Rough figures, taken from calculations and perturbed at random

approximate r2SCAN gives Mn on interstitial sites in the +3 charge state in rhombohedral YOF (unpaired electrons: 4) (remark: r2SCAN's barrier changed by +0.32 eV from the smaller supercell to the larger, so it may not be converged in the cell's size; In r2SCAN a form with the displaced host atom further from the guest, or the host further rearranged, lies up to 0.4 eV below the lowest compact form; In r2SCAN the search met a form with two or more host atoms on other elements' sites, 2.9 eV under the path's top; The r2SCAN search in 96 sites also met a path whose top is at only about 2.0 eV; The lowest form's or the saddle's largest moves, in the smaller cell and then in HSE06, add up to over 0.8 Å, so HSE06's value is less sure) a rate-limiting migration barrier (within the (0 0 1) plane) of 2.53 eV.